Estimates from a network trained on simulations for real and hypothetical materials.

ML-r2SCAN+rVV10 run on Pd7Se4 (110) on CuSe2 (101), fit 2 finished: shortest distance across = 2.41 Å
ML-r2SCAN+rVV10 run on Hf2Te (001) on KTaO3 (100) finished: shortest distance across = 1.98 Å